Estimated by a model fitted to DFT

monoclinic HfO2, B at a site normally held by Hf next to C occupying one O site | estimated HSE06 | binding energy when E_F lies at the conduction band's bottom -0.08 eV
4H-SiC [P63mc], Cl on C's site next to Sc on Si's site | ML-estimated HSE06 | binding energy when E_F lies at mid-gap 2.28 eV
alpha-quartz SiO2 [P3221], B_Si-Sc_Si complex | ML-predicted HSE06 | energy released by the reaction B_Si(0) + Sc_Si(+1) → B_Si–Sc_Si(+1) 1.56 eV